Output of a DFT surrogate for known or invented materials

| Formula | Symmetry | Theory | Predicted band gap [eV] |
|---|---|---|---|
| Cr2Mo2Te5 | P-1 | ML-r2SCAN+rVV10 | 0.00 |
| La3SbO4Cl4 | P4mm | ML-r²SCAN | 3.56 |
| MgNiAl | Imma | ML-r²SCAN | 0.00 |
| In5GaSb6 | P31m, No. 157 | ML-r2SCAN+rVV10 | 0.05 |